| Crystal | Space group | Case | Theory | Remark | Result |
|---|---|---|---|---|---|
| amorphous germanium-arsenic-selenium (10 at.% Ge, 13 at.% As and 77 at.% Se) | - | - | ML-r2SCAN | a learned potential made the glass | zero-frequency dielectric constant 8.8 |
| MgB7 | Imma | interstitial H | an ML model of the study of a defect (r2SCAN, against HSE06's band edges) | further charges may be stable | defect formation energy for a midgap Fermi level, minimized over the allowed atomic chemical potentials 1.02 eV |
| SrRa(SeO4)2(10-14) surface | R-3, No. 148 | - | ML-r2SCAN+U | - | surface formation energy 0.35 J/m^2 |
| a-W24.4Al5O50.9N19.8 | - | - | ML-r2SCAN with HSE06's shift | a learned potential made the glass; this method failed a lab check | estimated Tauc band gap 3.33 eV |
| Ni | P6_3/mmc, No. 194 | Zr in dilute solid solution | ML-r2SCAN | - | solution energy relative to the elemental solute -0.73 eV |
| Be3Ag6Ge2PdO12 | Fdd2, No. 43 | - | ML-r2SCAN | - | average lattice thermal conductivity κL at 300 K without isotope scattering (Boltzmann transport equation, r2SCAN) 1.15 W/(m K) |
| K4La4Fe4I3Cl21 | P-4, No. 81 | - | ML-HSE06 | - | estimated bandgap 3.42 eV |
| a-Ta-Si-La-O (cation ratio Ta:Si:La = 49:34:17) | - | - | an ML model of a learned potential | - | density (d) 5.50 g/cm^3 |